Neural-network predictions for known or invented materials (not first-principles results).

Crystal & Symmetry & System & Theory & Remark & Result \\
\hline
Cd3Ag2P10 & P-1 & - & ML-r2SCAN+rVV10 & - & mean lattice thermal conductivity with one isotope of each element at 300 K by the Boltzmann equation in r2SCAN 1.4 W/(m K) \\
CdI2 & P42/mnm & - & ML-HSE06 & - & estimated band gap 2.5 eV \\
Tl3RhF6 & Immm & - & ML-r2SCAN & - & hole mass 8 m_e \\
hexagonal Co (0001) grown on cubic NbRuSb (100) & - & - & ML-r2SCAN+rVV10 & this method failed a lab check & work of separation 3.2 J/m² \\
SnZn5La6 & Immm & - & ML-r2SCAN & - & plasma frequency 2.7 eV \\
Ba3Br4Cl2 & P1 & - & ML-r2SCAN+rVV10 & - & mean electron mass 0.7 electron masses \\
Si (110)/Hf5Si3 interface, with segregated Ir & - & - & ML-r2SCAN with HSE06 band edges & this method failed a lab check & electron barrier 0.5 eV \\
MoTiZnO6(111) surface & Pbcn & - & ML-r2SCAN & - & surface energy 0.8 J/m² \\
a-Ta81Sn10B9 (at.%) & - & - & ML-r2SCAN & a learned potential made the glass & density 14.9 g/cm³ \\
Mn3Mo2F12 & Pnnm & - & ML-HSE06 & - & estimated band gap 3.9 eV \\
non-crystalline Ge14Te37Se49 (at.%) & - & - & ML-r2SCAN+rVV10 & a learned potential made the glass & density 4.9 g/cm³ \\
body-centered cubic tantalum & - & dilute solid solution of niobium & ML-r2SCAN & - & heat of solution from its element 0.1 eV \\